1. Ba2La2O2S3 (C2/m): ML-r²SCAN+rVV10 widest phonon gap 28 cm-1